ML-r2SCAN+rVV10 gives BaLaAsTe (R3m) (at 300 K) an isotopically pure κ$_{ph}$ of 5.4 W/(m·K). ML-r²SCAN predicts that a neutral vacancy on the N sublattice in Ca$_3$Mg$_3$Tl$_2$N$_6$ (P6$_3$/m, No. 176) (N-rich conditions) has a formation enthalpy of 0.47 eV. ML-DD-RSH-CAM predicts that a vacancy on the F sublattice in NaFe$_3$Ge$_2$O$_8$F$_2$ (C2/c, No. 15) (remark: further charges may be stable) has an acceptor level (0/−1) above E$_v$ of 5.00 eV. ML-r²SCAN predicts that YInAl$_2$O$_6$ (Pmn2$_1$, No. 31) has a valence-band hole effective mass of 3.7 m₀. ML-r²SCAN gives the (0001) facet of CaPd$_5$C$_3$ (P$\bar{3}$m1, No. 164) a work function Φ of 3.46 eV. ML-r2SCAN+rVV10 predicts that amorphous B55Al23Cr22 oxide (remark: a learned potential made the glass) has a Young modulus of 54 GPa. ML-r²SCAN predicts that Sr3ScTi2O9 (P-3m1) has a bulk modulus of 169 GPa. ML-r2SCAN+rVV10 predicts that GaPd$_3$PtPb$_2$ (Cmcm, No. 63) has a predicted E$_{gap}$ of 0.00 eV. ML-r2SCAN with HSE06 band edges predicts that a Cl atom occupying a S lattice site in SrMg$_2$S$_3$ (P$\bar{3}$m1, No. 164) (remark: further charges may be stable) has a donor level (+1/0) above E$_v$ of 3.51 eV. ML-r2SCAN with HSE06 band edges predicts that α-Ga$_2$O$_3$(0001) covered by Sr$_5$Ge$_3$ (remark: this method failed a lab check) has an n-type SBH of 0.24 eV. ML-r²SCAN predicts that Sm$_2$MgZrO$_6$ (P2$_1$/c, No. 14) (remark: without LO-TO splitting) has a maximum zone-center phonon frequency (no LO-TO splitting) of 674 cm^-1. ML-HSE06 predicts that Gd$_2$CdS$_4$ (Imma, No. 74) has a predicted E$_{gap}$ of 2.55 eV. an ML model of a dielectric-dependent hybrid + SOC gives the junction between KTaO$_3$ and BaSn$_{0.5}$Hf$_{0.5}$O$_3$ (substrate: SrZr$_{0.5}$Hf$_{0.5}$O$_3$(001)) (remark: this method failed a lab check) a ΔE$_v$ (KTaO$_3$ relative to BaHf$_{0.5}$Sn$_{0.5}$O$_3$) of 0.50 eV. ML-HSE06 gives the (711) facet of Fr$_6$Li$_3$TlTe$_2$As$_4$ (C2, No. 5) (from the bulk band edges) a valence band maximum below the vacuum level of 2.99 eV. ML-r2SCAN+rVV10 predicts that amorphous La66Te29Ti5 oxide (remark: a learned potential made the glass) has a material density of 5.88 g cm⁻³. ML-r²SCAN gives Ca6Sc2Si8CSe (R-3m) (remark: without LO-TO splitting) a maximum zone-center phonon frequency (no LO-TO splitting) of 595 cm^-1. ML-PBEsol predicts that the (101) facet of TiMn$_7$N$_{12}$ (I4/mmm, No. 139) has a surface energy γ of 1.22 J m⁻². ML-HSE06 predicts that the (100) facet of ordered AlSb$_{0.1}$As$_{0.7}$P$_{0.2}$ (P$\bar{1}$, No. 2) (from the bulk band edges) has a valence band maximum below the vacuum level of 5.69 eV. ML-r2SCAN with HSE06 band edges predicts that PdPb2 on Si(110) (remark: this method failed a lab check) has an n-type SBH of 0.65 eV. ML-r2SCAN+rVV10 gives ScGaTe$_2$Se (R3, No. 146) a valence-band hole effective mass of 0.55 m₀. ML-r²SCAN gives an amorphous SiO$_2$/HfO$_2$ stack with an oxide layer whose cations are 75% zirconium and 25% samarium (remark: a learned potential made the glass; this method failed a lab check; the HfO2 is largely crystalline) a Vth change of -0.192 V. ML-r2SCAN with hybrid band edges predicts that Si$_{0.3}$Zr$_{0.7}$O$_2$ on InGaAs$_2$ (remark: a learned potential made the glass; this method failed a lab check) has a conduction band offset (CBO, barrier for electrons) of 2.84 eV. ML-r2SCAN+rVV10 gives Rb$_2$NaVSe$_4$ (Fddd, No. 70) a bulk modulus of 17.8 GPa. ML-HSE06 gives a Mg atom occupying a Sc lattice site in BaScF$_5$ (C2/m, No. 12) (remark: further charges may be stable) an acceptor level (0/−1) above E$_v$ of 1.47 eV.